In place of calculations or measurements, all entries below give a machine-learned model's estimate of what the named method would yield. Some random noise has been added.

Within the ML-predicted r2SCAN approximation, the segregation energy (negative when the best interface site is more stable than a site inside the semiconductor) for Si at a site normally held by Ge at the interface between Ni3Ge and Ge(111) (remark: an idealized interface) takes the value -0.60 eV.
Going by ML-predicted r2SCAN, the bulk-to-interface segregation energy for the Na interstitial at the buried interface of Pt3In-covered Si(001) (remark: an idealized interface) should be -2.20 eV.
The interfacial segregation energy (energy at the preferred interface site, taking the semiconductor interior as zero) for an interface between amorphous HfO1.22N0.52 and SiGe(001) containing one S atom in an interstitial position (remark: an idealized interface; a learned potential made the glass), according to ML-predicted r2SCAN, is -1.8 eV.
Evaluating the segregation energy (dopant energy at the best interface site minus that inside the semiconductor) for an interface between VSi2 and Ge(110) containing Hf at an interstitial site (remark: an idealized interface) with ML-predicted r2SCAN gives about -3.26 eV.
For the interface segregation energy (referenced to the dopant inside the semiconductor, negative if the best interface site attracts it) for an interstitial N atom located at the Si(001)/Nb3Pt boundary (remark: an idealized interface), the ML-predicted r2SCAN value is about -2.19 eV.
Going by ML-predicted r2SCAN, the interfacial dopant segregation energy for an interface between Ca2N and Si(111) containing an interstitial F atom (remark: an idealized interface) should be about -4.0 eV.
Question: For VN (rock salt) on Si(001) with Be occupying one Si site at the interface (remark: an idealized interface), what is the segregation energy per dopant atom in ML-predicted r2SCAN? Answer: about -2.07 eV.
We report the ML-predicted r2SCAN segregation energy (dopant energy at the best interface site minus that inside the semiconductor) for the Co_i defect at the boundary between Si(001) and a film of amorphous Ga2O3 (remark: an idealized interface; a learned potential made the glass) as -0.3 eV.
Within the ML-predicted r2SCAN approximation, the best-site segregation energy (interface minus semiconductor interior) for interstitial Na at the ZrSi2 (C49)/Ge(001) interface (remark: an idealized interface) takes the value -1.3 eV.
In this work, the dopant segregation energy for an extra Ta atom between lattice sites at an interface site in the amorphous Al2Ti2O7/Si(001) stack (remark: an idealized interface; a learned potential made the glass) at the ML-predicted r2SCAN level is -0.08 eV.
The ML-predicted r2SCAN number for the dopant segregation energy (positive if the dopant prefers the semiconductor interior to every interface site) of the Pt_i defect at the interface of PdGe on Si(111) (remark: an idealized interface) is about -1.8 eV.
Here the solute segregation energy (energy with the dopant at its preferred interface site less that with it in the semiconductor) for an interstitial Pd atom at the interface of Ti2Cu3 on Si(001) (remark: an idealized interface) is given by ML-predicted r2SCAN as -2.13 eV.
Using ML-predicted r2SCAN, we find that the dopant segregation energy (positive if the dopant prefers the semiconductor interior to every interface site) for one Pt atom in an interstitial position at the junction of amorphous Ta0.6Si0.4O2.3 and Si(001) (remark: an idealized interface; a learned potential made the glass) is -0.4 eV.
Turning to a single Zn interstitial located at the Si(110)/Ta5B6 boundary (remark: an idealized interface), the ML-predicted r2SCAN best-site segregation energy amounts to -2.0 eV.
We report the ML-predicted r2SCAN segregation energy per dopant atom for an interstitial F atom at the boundary between Si(111) and a film of La (fcc) (remark: an idealized interface) as about -4.1 eV.
For a system consisting of interstitial vanadium at the interface of amorphous Al0.6Ti0.4O1.7 on Si(001) (remark: an idealized interface; a learned potential made the glass), the ML-predicted r2SCAN best-site segregation energy (interface minus semiconductor interior) is about 0.0 eV.
